Surrogate-model predictions

crystal & symmetry & system & functional & remark & result \\
\hline
bixbyite In2O3 & - & F_i-O_i pair & ML-HSE06 & - & reaction energy gain for F_i(0) + O_i(+1) → F_i–O_i(+1) 0.77 eV \\
monoclinic HfO2 & - & silicon replacing an oxygen atom paired with a nitrogen atom at an interstitial site & ML-estimated HSE06 & shallow levels aren't counted & ε(-1/-3) referenced to the valence band edge 4.21 eV \\
α-quartz SiO2 & - & nearest-neighbour configuration of the Al-on-Si substitution and Ag substituting for Si & ML-predicted HSE06 & shallow levels aren't counted & transition level above valence band (-3/-4) 5.23 eV \\
diamond & - & Ca on C's site next to interstitial Co & ML-estimated HSE06 & shallow levels aren't counted & 0/-1 ionization level above the VBM 2.51 eV \\
theta-Al2O3 & - & nearest-neighbor pair of Se substituting for O and B on the Al site & surrogate HSE06 & - & binding energy with pair and constituents neutral 0.99 eV \\
rock-salt MgO & - & single Co interstitial as a nearest neighbour of La substituting for Mg & ML-estimated HSE06 & - & pair binding energy (La_Mg(+1) + Co_i(+3) → La_Mg–Co_i(+4)) -1.38 eV \\
4H-SiC & - & nearest-neighbour pair of one P atom in place of a host C atom and the As_C substitutional defect & ML-HSE06 & - & binding energy of the neutral pair -0.5 eV \\
bulk 2H-WSe2 & - & extra Fe atom between lattice sites directly beside interstitial Fe & ML-predicted HSE06 & - & binding energy when E_F lies at mid-gap -0.06 eV \\
hafnon, HfSiO4 & - & extra K atom between lattice sites directly beside a single Be atom replacing Hf & ML-estimated HSE06 & shallow levels aren't counted & thermodynamic charge transition level (-1/-3) from the valence band 7.13 eV \\
cubic GaAs & - & Cl substituting for As paired with O replacing an As atom & ML-estimated HSE06 & - & fixed-charge binding energy (q = +3) -0.18 eV \\
hexagonal GaN & - & Nb_Ga substitutional defect in the first coordination shell of Cd on the Ga sublattice & surrogate HSE06 & - & binding energy of the +1 complex 1.13 eV \\
Sc2O3 & - & +1 state of Cu atom at an interstitial site, bixbyite & estimated r2SCAN & - & migration barrier 0.83 eV \\
Hf0.5Zr0.5O2 in hafnia's polar orthorhombic form, with Hf and Zr in alternate (001) planes & - & Ba_Hf-S_O complex & estimated HSE06 & - & energy lowering upon pairing, Ba_Hf(0) + S_O(+4) → Ba_Hf–S_O(+4) 3.08 eV \\
wurtzite ZnO & - & interstitially diffusing Cr with charge +1 & ML-r2SCAN & - & hopping barrier for long-range diffusion 0.63 eV \\
zinc-blende CdTe & F-43m & lanthanum atom occupying a cadmium site next to substitutional tin on the cadmium sublattice & ML-predicted HSE06 & shallow levels aren't counted & thermodynamic charge transition level (+3/+1) from the valence band 0.61 eV \\
2H-WS2 & - & 1NN complex of substitutional B on the W site with Mo on the W sublattice & surrogate HSE06 & shallow levels aren't counted & distance of the 0/-1 level below the conduction band 1.3 eV \\
wurtzite AlN & P63mc & As on the N site paired with C substituting for N & ML-estimated HSE06 & shallow levels aren't counted & 0/-1 ionization level above the VBM 2.32 eV \\
beta-Ga2O3 & C2/m & C interstitial paired with one Hf atom in place of a host Ga atom at nearest-neighbour distance & ML-HSE06 & - & binding energy of the pair in charge state +1 0.21 eV \\
h-BN & - & one Zr atom in place of a host B atom directly beside Mg on the B sublattice & ML-HSE06 & - & binding energy for E_F pinned at the valence band's top 0.6 eV \\
fluorite CaF2 & - & Cr in interstitial configuration in the +2 charge state & ML-r2SCAN & - & hopping barrier for long-range diffusion 1.8 eV \\
zinc-blende ZnS & - & nearest-neighbour pair of Cd at a site normally held by Zn and In at a site normally held by Zn & estimated HSE06 & - & complex binding energy for total charge +1 0.08 eV \\
SiGe, ordered as zinc blende (the real alloy is random) & - & C_Si-C_i complex & estimated HSE06 & - & binding energy (positive if they attract) (between neutral defects) 1.35 eV \\
zinc-blende GaP & F-43m & nearest-neighbor pair of O at a P site and a La atom occupying a Ga site & ML-HSE06 & shallow levels aren't counted & ε(0/-1) − E_V 1.37 eV \\
wurtzite BeO & P63mc & complex of the Cd-on-Be substitution and one Ge atom in place of a host Be atom at nearest-neighbour separation & ML-predicted HSE06 & - & binding energy for Cd_Be(0) + Ge_Be(0) → Cd_Be–Ge_Be(0) 0.32 eV \\
crystalline InGaZnO4, with Ga and Zn ordered in rows & - & Sn_In-Y_Ga pair & ML-HSE06 & - & pair binding energy at total charge +1 0.04 eV \\
zinc-blende InP & - & Zr occupying one In site and O on the P sublattice on neighbouring sites & ML-HSE06 & - & stabilization energy of the pair in O_P(0) + Zr_In(+1) → O_P–Zr_In(+1) 0.28 eV \\
BAs & - & Mn interstitial [+1], zinc-blende & ML-estimated r2SCAN & - & migration enthalpy 1.97 eV \\
rutile TiO2 & - & Al_Ti-Cl_O complex & estimated HSE06 & shallow levels aren't counted & (+3/+2) level measured from the valence band maximum 0.39 eV \\
bixbyite Y2O3 & - & Li substituting for Y beside an Al_Y substitution & ML-predicted HSE06 & - & binding energy (positive if they attract) (Al_Y(+1) + Li_Y(0) → Al_Y–Li_Y(+1)) 1.33 eV \\
β-Si3N4 & - & interstitially diffusing C in the 0 charge state & ML-estimated HSE06 & - & hopping barrier for long-range diffusion 1.2 eV \\
hexagonal La2O3 & - & B_La-Te_O complex & ML-predicted HSE06 & - & binding energy of the complex formed via B_La(+2) + Te_O(+6) → B_La–Te_O(+8) 2.47 eV \\
m-ZrO2 & - & substitutional calcium on the zirconium sublattice next to a copper interstitial & ML-estimated HSE06 & shallow levels aren't counted & ε(-1/-3) − E_V 4.93 eV \\